{"compound": "In3NiMn2", "space_group": "P4/mmm, No. 123", "method": "ML-r2SCAN", "ΔHf [eV/atom]": -0.06}
{"compound": "SnInAgS4", "space_group": "I-4, No. 82", "method": "ML-r²SCAN+rVV10", "ΔHf [eV/atom]": -0.49}
{"compound": "Rh3Sn2Bi", "space_group": "P63mc", "method": "ML-r2SCAN", "ΔHf [eV/atom]": -0.35}
{"compound": "Cr3TiN4", "space_group": "P-4m2", "method": "ML-r2SCAN", "ΔHf [eV/atom]": -1.04}
{"compound": "AlAuTe2", "space_group": "P-1, No. 2", "method": "ML-r²SCAN+rVV10", "ΔHf [eV/atom]": -0.32}
{"compound": "AuCaGe", "space_group": "Pnma, No. 62", "method": "ML-r²SCAN+D4", "ΔHf [eV/atom]": -0.76}
{"compound": "K6Rb2MgZn3Sn4O16", "space_group": "Imm2", "method": "ML-r2SCAN", "ΔHf [eV/atom]": -1.81}
{"compound": "Ti4Li2O9", "space_group": "P-3c1, No. 165", "method": "ML-r2SCAN", "ΔHf [eV/atom]": -3.13}